Estimates for ideal, clean interfaces

[ML-predicted r²SCAN+rVV10] V3B2 (100) on a Pt2B (0001) substrate: work of separation = 4.69 J/m²
[ML-predicted r²SCAN+rVV10] R-3m Bi(0001) on I41/amd YSi2(001): work of separation = 0.69 J/m²